Learned estimates of DFT results for materials that may not exist (not calculations).

With ML-r2SCAN, we obtain for a Na/BP(001) stack an interfacial energy γ of 0.21 J/m^2.
Calculations on a cubic ThTe(110) contact to tetragonal GeO₂(100) with ML-r²SCAN+rVV10 with HSE06 band edges (remark: this method failed a lab check) yield a barrier height ΦBn of -0.24 eV.
With ML-r²SCAN0, we obtain for Sm2B4MoO12 (I-4) (remark: without LO-TO splitting) a top zone-centre optical mode of 1323 1/cm.
With ML-r²SCAN+rVV10, we obtain for the FeTe₂ bilayer (remark: this method failed a lab check) a separation energy per unit area of 0.446 J/m^2.